Machine-learning estimates, not calculations

estimated r2SCAN+rVV10 run on orthorhombic CaZrO3(010) covered by 3C-Ag(100) (remark: this method failed a lab check: work of separation) finished: W_sep = 1.01 J/m^2
estimated r2SCAN+rVV10 run on orthorhombic LaYO3(001) covered by face-centered cubic Pd(110) (remark: this method failed a lab check: work of separation) finished: W_sep = 1.69 J/m^2